Crystal, Space group, Case, Functional, Remark, Result
La3Sc2InPd4, P4/mbm, (201) surface, ML-DFT-r2SCAN, -, work function 3.16 eV
amorphous W79Hf17P4 oxide, -, -, ML-DFT-r2SCAN, a learned potential made the glass, static dielectric constant 10.5